Estimated by a model fitted to DFT

At the estimated HSE level, interstitial vanadium diffusion in garnet YAG in Ia-3d (5+ charge state) shows a migration barrier of 1.4 eV. At the estimated r²SCAN level, As<sub>i</sub> diffusion in α-quartz germania in P3<sub>1</sub>21 (1+ charge state) shows a migration barrier of 0.98 eV. According to ML-predicted HSE, a Fe interstitial next to a substitutional Te impurity in diamond cubic silicon has an E<sub>b</sub> for Te<sub>Si</sub><sup>1+</sup> + Fe<sub>i</sub><sup>0</sup> → (Te<sub>Si</sub>–Fe<sub>i</sub>)<sup>1+</sup> (> 0 is attractive) of 0.31 eV. According to surrogate HSE, Hf on B's site next to Y on B's site in h-BN in P63/mmc has an E<sub>b</sub> for Hf<sub>B</sub><sup>1-</sup> + Y<sub>B</sub><sup>0</sup> → (Hf<sub>B</sub>–Y<sub>B</sub>)<sup>1-</sup> (> 0 is attractive) of 1.14 eV. According to ML-HSE, a Hf monovacancy next to a substitutional La impurity at the Hf site in monoclinic hafnia in P2<sub>1</sub>/c (remark: shallow levels aren't counted) has a (1−/3−) CTL above the VBM of 2.14 eV. At the ML-HSE level, a Be interstitial next to a substitutional Zr impurity at the La site in hexagonal lanthana in P-3m1 (remark: shallow levels aren't counted) shows a (0/1−) CTL above the VBM of 4.82 eV. At the surrogate HSE level, Ge migration by the interstitial mechanism in InP in F-43m (zinc-blende, charge +4) shows a migration barrier of 2.01 eV. According to surrogate HSE, a substitutional N impurity at the O site next to a substitutional Cu impurity at the Si site in low quartz (silica) has an E<sub>b</sub> for Cu<sub>Si</sub><sup>1-</sup> + N<sub>O</sub><sup>0</sup> → (Cu<sub>Si</sub>–N<sub>O</sub>)<sup>1-</sup> (> 0 is attractive) of 2.36 eV. At the ML-predicted HSE level, a native O interstitial next to a substitutional I impurity at the O site in beta-gallium(III) oxide in C2/m shows an E<sub>b</sub> for I<sub>O</sub><sup>1+</sup> + O<sub>i</sub><sup>0</sup> → (I<sub>O</sub>–O<sub>i</sub>)<sup>1+</sup> (> 0 is attractive) of 0.31 eV. At the surrogate HSE level, a substitutional Ga impurity at the Mo site next to a substitutional As impurity at the Mo site in 2H-molybdenum disulphide in P6<sub>3</sub>/mmc (remark: shallow levels aren't counted) shows a (0/1−) CTL above the VBM of 0.21 eV. At the ML-r²SCAN level, La migration by the vacancy mechanism in TiC in Fm-3m (rock-salt, on C's site, paired with a vacancy of C) shows a migration barrier of 4.99 eV. At the ML-estimated HSE level, B<sub>i</sub> diffusion in fluorite-type calcium fluoride in Fm-3m (1+ charge state) shows a migration barrier of 1.41 eV. According to surrogate r²SCAN, W<sub>i</sub> diffusion in ordered crystalline IGZO in P2/m (2+ charge state) has a migration barrier of 1.14 eV. According to ML-HSE, a N monovacancy next to a substitutional Si impurity at the N site in wurtzite gallium nitride in P6<sub>3</sub>mc (remark: shallow levels aren't counted) has a (1+/0) CTL above the VBM of 1.16 eV. At the estimated HSE level, Mn on Y's site next to a vacancy of O in cubic Y2O3 in Ia-3 (remark: shallow levels aren't counted) shows a (2+/1+) CTL above the VBM of 1.87 eV. According to ML-predicted r²SCAN, As<sub>i</sub> diffusion in 4H-silicon carbide in P6<sub>3</sub>mc (3+ charge state) has a migration barrier of 2.77 eV.